Machine-learning estimates, not calculations

Formula  Symmetry  System  Functional  Result
SiC  -  substitutional Mn on the C sublattice diffusing with a C vacancy in the 0 charge state, 4H  ML-estimated r2SCAN  rate-limiting migration barrier 4.55 eV
TiO2  I41/amd  Pd migration by the interstitial mechanism, anatase, charge +3  surrogate r2SCAN  activation energy for migration 1.21 eV